Surrogate-model predictions:

YIr6Sn4 (P-6m2, hexagonal) by ML-r2SCAN → smallest intraband plasma frequency 2.46 eV
Fe5Co3 (Cmmm, orthorhombic) by ML-r2SCAN → smallest intraband plasma frequency 5.81 eV
Mg4Al8ZnNi3 (R-3m, rhombohedral) by ML-r2SCAN → smallest intraband plasma frequency 4.20 eV
Sr2PtPd2 (Immm, orthorhombic) by ML-r2SCAN → smallest intraband plasma frequency 2.22 eV
Mn6Fe6CuP6Rh7 (Pmc21) by ML-r2SCAN → smallest intraband plasma frequency 1.63 eV
ZnSr3Sn (P21/c, monoclinic) by ML-r2SCAN → smallest intraband plasma frequency 0.95 eV
La2Ag (Pnma, orthorhombic) by ML-r2SCAN → smallest intraband plasma frequency 2.25 eV
LaPdCu2 (Cmcm, orthorhombic) by ML-r2SCAN → smallest intraband plasma frequency 2.73 eV
Ti3NbGaCo2 (P4/mmm, tetragonal) by ML-r2SCAN → smallest intraband plasma frequency 1.91 eV
Sc11Al2Ni3Sn3Pt4 (Cm, monoclinic) by ML-r2SCAN → smallest intraband plasma frequency 1.16 eV
Ni3Pt (C2/m, monoclinic) by ML-r2SCAN → smallest intraband plasma frequency 5.48 eV
ScNiSi (I4/mmm, tetragonal) by ML-r2SCAN → smallest intraband plasma frequency 2.89 eV
ScNb2W2 (Cmcm, orthorhombic) by ML-r2SCAN → smallest intraband plasma frequency 3.54 eV
HfTi5C6 (C2/m) by ML-r2SCAN → smallest intraband plasma frequency 3.68 eV
Ti5Te (Cmcm, orthorhombic) by ML-r2SCAN → smallest intraband plasma frequency 1.71 eV
Mg14AsSi (P-6m2, hexagonal) by ML-r2SCAN → smallest intraband plasma frequency 4.32 eV
LaYMn2Sn2C (Cm, monoclinic) by ML-r2SCAN → smallest intraband plasma frequency 1.12 eV
Hf2Ni3Ge4 (Cmce, orthorhombic) by ML-r2SCAN → smallest intraband plasma frequency 2.62 eV
Ta2VW3 (P4/mmm, tetragonal) by ML-r2SCAN → smallest intraband plasma frequency 6.55 eV
Y3Sc19Ir18 (Cmcm) by ML-r2SCAN → smallest intraband plasma frequency 2.38 eV
Ba2Mg3Al (R-3m) by ML-r2SCAN → smallest intraband plasma frequency 3.30 eV
W2Re2Al3 (P6122, hexagonal) by ML-r2SCAN → smallest intraband plasma frequency 2.66 eV
Sc2Mg2Y15 (R-3m, rhombohedral) by ML-r2SCAN → smallest intraband plasma frequency 1.18 eV
BaMnAg2Te3S (I-42m, tetragonal) by ML-r2SCAN → smallest intraband plasma frequency 1.11 eV